# Predictions of a model fitted to DFT for real and hypothetical materials

compound & functional & remark & elastic modulus [GPa] \\
\hline
glassy titanium silicon hafnium oxide (Si/(Ti+Si+Hf) = 0.19, Hf/(Ti+Si+Hf) = 0.08) & ML-r2SCAN+rVV10 & a learned potential made the glass & 109 \\
melt-quenched amorphous Cu–Al–Si (70 at.% Cu, 16 at.% Al and 14 at.% Si) & ML-r²SCAN & a learned potential made the glass; the modulus is about 15% above a fully relaxed glass's & 109 \\
glassy Si-Al-O-N (cation ratio Si:Al = 87:13, N/(N+O) = 0.08) & ML-r2SCAN+rVV10 & a learned potential made the glass & 84 \\
amorphous C49B51 at 2.594 g/cm³ & ML-r2SCAN+rVV10 & a learned potential made the glass & 379 \\
glassy Zn0.7W0.21Ge0.09Ox & ML-r2SCAN+rVV10 & a learned potential made the glass & 69 \\
amorphous Si95Ca5 oxynitride with 22% N & ML-r2SCAN+rVV10 & a learned potential made the glass & 99 \\
amorphous Hf50Al21Zr18Si11 oxide & ML-r2SCAN+rVV10 & a learned potential made the glass & 138 \\
amorphous Zn35P32Se33 oxide & ML-r2SCAN+rVV10 & a learned potential made the glass & 49.8 \\
amorphous Ge36Te28S36 & ML-r2SCAN+rVV10 & a learned potential made the glass & 22.1 \\
glassy P–Te–Se (5 at.% P, 36 at.% Te and 59 at.% Se) & ML-r2SCAN+rVV10 & a learned potential made the glass & 15.5 \\
glassy Si-Mg-O-N (cation ratio Si:Mg = 55:45, N/(N+O) = 0.26) & ML-r2SCAN+rVV10 & a learned potential made the glass & 126 \\
glassy ZrTaOx (Zr:Ta = 77:23) & ML-r2SCAN+rVV10 & a learned potential made the glass & 130 \\
glassy Ga–Ge–As–Se (29 at.% Ga, 18 at.% Ge, 9 at.% As and 44 at.% Se) & ML-r2SCAN+rVV10 & a learned potential made the glass & 43.3 \\
glassy Sn0.7Zr0.23In0.07Ox & ML-r2SCAN+rVV10 & a learned potential made the glass & 129 \\
amorphous Si77B21Zr2 oxynitride with 59% N & ML-r2SCAN+rVV10 & a learned potential made the glass & 162 \\
amorphous In34Ga29Si19Mo18 oxide & ML-r2SCAN+rVV10 & a learned potential made the glass & 82 \\
melt-quenched amorphous Hf–B–C (81 at.% Hf, 14 at.% B and 5 at.% C) & ML-r²SCAN & a learned potential made the glass; the modulus is about 15% above a fully relaxed glass's & 110 \\
melt-quenched amorphous Ni–Al–Co–B (41 at.% Ni, 23 at.% Al, 17 at.% Co and 19 at.% B) & ML-r²SCAN & a learned potential made the glass; the modulus is about 15% above a fully relaxed glass's & 151 \\
glassy Ta0.37Pb0.35Hf0.28Ox & ML-r2SCAN+rVV10 & a learned potential made the glass & 67 \\
melt-quenched amorphous Hf–Fe–Co–W (44 at.% Hf, 23 at.% Fe, 21 at.% Co and 12 at.% W) & ML-r²SCAN & a learned potential made the glass; the modulus is about 15% above a fully relaxed glass's & 115 \\
amorphous In80Si11Al9 oxide & ML-r2SCAN+rVV10 & a learned potential made the glass & 105 \\
amorphous Sn84Ge8Ga8 oxide & ML-r2SCAN+rVV10 & a learned potential made the glass & 124 \\
glassy In0.47Sn0.36Si0.08W0.09Ox & ML-r2SCAN+rVV10 & a learned potential made the glass & 104 \\
glassy Zr0.38Hf0.38Al0.24Ox & ML-r2SCAN+rVV10 & a learned potential made the glass & 146 \\